compound, space group, case, method, remark, result
cubic Cu3TaS4(110) grown on cubic InP(110), -, -, ML-r²SCAN+rVV10 with HSE06 band edges, -, valence band offset ΔEv (positive if lower in InP) -0.23 eV
YSbO3, Pnma, "neutral Y vacancy, Y-rich", ML-r²SCAN+U, -, E_form 10.28 eV
TaSiAlOx glass (Ta:Si:Al = 61:32:7), -, -, ML-r²SCAN, a learned potential made the glass, formation energy -2.94 eV atom⁻¹
MgMnO2 (magnesium manganese oxide), "Pmmn, #59", -, ML-HSE06, -, estimated E_gap 3.63 eV